Approximate values from a learned model (not calculations):

With ML-r2SCAN+U, we obtain for Sr2MnZrO6 (space group I4/mmm, No. 139) a hole mass of 2.21 m_e. With ML-r2SCAN+U, we obtain for Na3Ni2RuO6 (space group Fddd) a hole mass of 4.6 m_e. Calculations on Mg6ThO8 (space group P4/nmm, No. 129) with ML-r2SCAN+U yield a hole mass of 1.82 m_e. Calculations on TiGeF6 (space group Cc, No. 9) with ML-r²SCAN yield a hole mass of 3.00 m_e.